Estimated by a model fitted to DFT

formula  functional  remark  ideal work of separation [J/m^2]
P-3m1 PdTe2(0001) on I41/amd Mo2N(001)  surrogate r2SCAN+rVV10  -  1.94
hexagonal Cd (0001)/orthorhombic PtGe (001) stack  surrogate r2SCAN+rVV10  -  1.47
F-43m AlSb(111)A on P63mc CdSe(0001)B  surrogate r2SCAN+rVV10  -  1.67
Cr (110) on top of V-terminated V2AlC (0001)  surrogate r2SCAN+rVV10  this method has passed no lab check, and failed one on pairs that react  5.16